Estimates, from a fitted model

# ML-estimated shear modulus [GPa]; ML-estimated bulk modulus [gigapascals]; ML-estimated Debye temperature [K]
Zn13Cr4: 53, 91, 356
Te2CS: 7.8, 15.2, 147
BaMg2Ga2N4: 73, 120, 483
Gd0.99Dy0.01 (No. 194): 22, 37.9, 179
ZrCo0.45Ni0.55: 40, 132, 293
Ca2Te6TiSi: 15, 29.5, 182
KFe1.81Co0.19As2 (No. 139): 23, 41.9, 233
Na4MnS3: 15, 33.2, 304
Ga0.99Fe0.01HO2 (No. 62): 78, 134, 624
ZrO0.4675N0.4675 (Fm-3m): 120, 211, 458
V2Sb2K6PbO14: 22, 44.7, 299
Gd0.04Nd0.96: 16, 33.1, 161
FeTeNi: 26, 59, 228
Fe2W3S12: 16, 28.7, 212
CeAuO3: 48, 124, 309
Zr2NbPt5Mo2Re2: 100, 248, 289
KNdSiSe4: 14, 24.3, 188
Na2La0.03Si0.97Se3: 11, 23.8, 200
Gd2CaCo2O7 (No. 139): 80, 157, 445
MgP2: 25, 51, 412
AlAg2Ni: 42, 126, 286
Co(BGe)2: 90, 174, 516
Dy2Re: 28, 75, 172
Al2Hg3Ir2Cl18: 7.1, 15.7, 140